Compound; Symmetry; Functional; Remark; Result
Ca2IrSbO6(2-1-16) slab; P3; ML-DFT (r2SCAN); -; surface energy 1.28 J/m²
In0.5625Al0.3125Ga0.125As–Al0.3125Ga0.6875As0.75Sb0.25 heterointerface, strained to In0.3125Al0.6875As0.75P0.25 (001); -; ML-HSE06 + SOC; this method failed a lab check; hole barrier from the first layer into the second -0.19 eV
Sr2YNiPO3(1 0 0) slab; P4/nmm; ML-DFT (r2SCAN); -; work function 2.64 eV
LiMg2Sc2AsS4(3 1 -2) slab; C2/m; ML-r2SCAN+rVV10; -; surface energy 0.67 J/m²
YNbF6; Imm2; ML-DFT (r2SCAN); -; shear modulus 25.8 GPa
CaIr2B2C(1 1 2) slab; I4/mmm; ML-DFT (r2SCAN); -; surface energy 1.54 J/m²
VSe2/1L ZrS2; -; ML-r2SCAN+rVV10 with HSE06 band edges; this method failed a lab check; electron barrier 0.34 eV
InGaSbAs(10-10) slab; P3m1; ML-r2SCAN+rVV10; -; work function 4.51 eV